# Values estimated by a neural network for materials that may not exist

K₂TeO₄ (C2/m); ML-r²SCAN; elastic constant (C66): 12.8 GPa
ordered Ba₃Sb₁.₅P₀.₅ (P2₁/c); ML-r²SCAN+rVV10; elastic constant (C66): 10.2 GPa
Ta₄CuPt₃Fe₂ (P-4m2); ML-r²SCAN; elastic constant (C66): 94.6 GPa
Sr2InAlO5 (P-1); ML-r²SCAN; elastic constant (C66): 56.2 GPa
AlKH₄ (Pnma); ML-r²SCAN; elastic constant (C66): 8.6 GPa
Au₂In₉YS₁₈ (P2/m); ML-r²SCAN; elastic constant (C66): 26.2 GPa
ordered Hg₀.₇₅Cd₀.₂₅Se (Pmn2₁); ML-r²SCAN+rVV10; elastic constant (C66): 12.0 GPa
Sn₃V₁₂P (Pmmm); ML-r²SCAN; elastic constant (C66): 70.4 GPa
ZrNiZn (I4mm); ML-r²SCAN; elastic constant (C66): 80.4 GPa
NiPuPbSe₃ (Pnma); ML-r²SCAN; elastic constant (C66): 27.4 GPa
Mg2Rh4GaSn3 (P-4m2); ML-r²SCAN; elastic constant (C66): 41.1 GPa
CuYCaTeS₂ (Cmcm); ML-r²SCAN; elastic constant (C66): 29.5 GPa
SrB₄O₆F₂ (P-1); ML-r²SCAN; elastic constant (C66): 42.7 GPa
CaAgPdZn2 (Imm2); ML-r²SCAN; elastic constant (C66): 24.5 GPa
HfNiGa (Pnma); ML-r²SCAN; elastic constant (C66): 80.7 GPa
CoY₂F₈ (Pm); ML-r²SCAN+U; elastic constant (C66): 35.3 GPa